| formula | symmetry | functional | remark | result |
|---|---|---|---|---|
| amorphous Fe36W42B22 | - | ML-r²SCAN | a learned potential made the glass; the modulus is about 15% above a fully relaxed glass's | Young's modulus 218 GPa |
| orthorhombic Sr2GeSe2S2 | Ama2, #40 | ML-r²SCAN | - | electronic permittivity by r2SCAN 5.09 |
| monoclinic Hf5P6 | C2/m, #12 | ML-r2SCAN+rVV10 | - | formation energy -1.34 eV/atom |
| Mo3Lu/a-HfO2 interface, with 4.5 interfacial O atoms per nm² | - | ML-r²SCAN | a learned potential made the glass | unrelaxed work of separation 3.72 J/m² |